{"formula": "SrAgPdBi2", "sg": "P21/m", "xc": "ML-r²SCAN", "Drude plasma frequency [eV]": 3.63}
{"formula": "Bi5Rh2Sr4", "sg": "P2/m, no. 10", "xc": "ML-r²SCAN+rVV10", "Drude plasma frequency [eV]": 3.46}
{"formula": "ordered Hf1.5Zr1.5CoSe6", "sg": "P6_3/mmc, no. 194", "xc": "ML-r²SCAN", "Drude plasma frequency [eV]": 1.18}
{"formula": "La12Mn3Nb2Pt5Sn8", "sg": "C2/m, no. 12", "xc": "ML-r²SCAN", "unscreened plasma frequency ωp from the r²SCAN functional [eV]": 1.43}
{"formula": "Au3Ga6Ir2Rh29V12", "sg": "P4_2/mmc, no. 131", "xc": "ML-r²SCAN", "Drude plasma frequency [eV]": 2.52}
{"formula": "Cu5Ta2Zn", "sg": "I4_1/amd, no. 141", "xc": "ML-r²SCAN", "Drude plasma frequency [eV]": 4.20}
{"formula": "Li3Ni4Al2", "sg": "P-3m1", "xc": "ML-r²SCAN", "Drude plasma frequency [eV]": 4.93}
{"formula": "Ge2Rh2Yb", "sg": "P-3m1, no. 164", "xc": "ML-r²SCAN", "Drude plasma frequency [eV]": 3.60}
{"formula": "InPt2Sc", "sg": "Fm-3m, no. 225", "xc": "ML-r²SCAN", "Drude plasma frequency [eV]": 6.85}
{"formula": "La5Ru3", "sg": "P-1, no. 2", "xc": "ML-r²SCAN", "Drude plasma frequency [eV]": 1.97}
{"formula": "AgAs4Ca4GeRh10", "sg": "R-3, no. 148", "xc": "ML-r²SCAN", "Drude plasma frequency [eV]": 2.71}
{"formula": "Ag2La2Sc", "sg": "P4/mbm, no. 127", "xc": "ML-r²SCAN", "Drude plasma frequency [eV]": 2.51}
{"formula": "W5Ir2B14", "sg": "Cmcm", "xc": "ML-r²SCAN", "Drude plasma frequency [eV]": 3.48}
{"formula": "Cr2Si3Ge3Pd4", "sg": "Pbcm", "xc": "ML-r²SCAN", "Drude plasma frequency [eV]": 2.92}
{"formula": "Cu2GdGe2", "sg": "I4/mmm, no. 139", "xc": "ML-r²SCAN", "Drude plasma frequency [eV]": 4.52}
{"formula": "InNp2Pd2", "sg": "P4/mbm, no. 127", "xc": "ML-r²SCAN", "Drude plasma frequency [eV]": 2.34}
{"formula": "Nd10Sb5O11", "sg": "I4/m", "xc": "ML-r²SCAN+rVV10, from the Fermi surface", "mean plasma frequency [eV]": 2.62}
{"formula": "LuPb2Ti2V2Zn", "sg": "P4/nmm, no. 129", "xc": "ML-r²SCAN", "Drude plasma frequency [eV]": 2.24}
{"formula": "Al8Au4GeO", "sg": "I4/mmm, no. 139", "xc": "ML-r²SCAN", "Drude plasma frequency [eV]": 4.68}
{"formula": "Al16CaRu2Ti9V3", "sg": "Cmcm, no. 63", "xc": "ML-r²SCAN", "Drude plasma frequency [eV]": 1.79}
{"formula": "Ba2Pd2Sb", "sg": "C2/c", "xc": "ML-r²SCAN", "Drude plasma frequency [eV]": 1.78}
{"formula": "Fe6InSc12", "sg": "Im-3, no. 204", "xc": "ML-r²SCAN", "Drude plasma frequency [eV]": 1.75}
{"formula": "CeCo9Si4", "sg": "I4/mcm, no. 140", "xc": "ML-r²SCAN", "Drude plasma frequency [eV]": 2.06}
{"formula": "Ga5Nb6Zr", "sg": "P3m1, no. 156", "xc": "ML-r²SCAN", "unscreened plasma frequency ωp from the r²SCAN functional [eV]": 2.69}
{"formula": "Al24MnPtTi9V", "sg": "P4_2/mmc, no. 131", "xc": "ML-r²SCAN", "Drude plasma frequency [eV]": 2.59}
{"formula": "Ta2PtMg", "sg": "Pmm2", "xc": "ML-r²SCAN", "Drude plasma frequency [eV]": 4.50}
{"formula": "ordered Sr0.5Ca0.5ZrAl6", "sg": "Pmmm, no. 47", "xc": "ML-r²SCAN", "Drude plasma frequency [eV]": 4.13}
{"formula": "Al3Cu10Nb6SiY", "sg": "P-3m1, no. 164", "xc": "ML-r²SCAN", "Drude plasma frequency [eV]": 2.45}
{"formula": "AgCa4Zn", "sg": "F-43m, no. 216", "xc": "ML-r²SCAN", "Drude plasma frequency [eV]": 2.51}
{"formula": "CrS6Ta3", "sg": "R-3m, no. 166", "xc": "ML-r²SCAN", "Drude plasma frequency [eV]": 2.04}
{"formula": "Hf6ScZn5", "sg": "Immm, no. 71", "xc": "ML-r²SCAN", "Drude plasma frequency [eV]": 2.55}
{"formula": "Cs4Ag3F10", "sg": "I4/mmm", "xc": "ML-r²SCAN", "Drude plasma frequency [eV]": 2.08}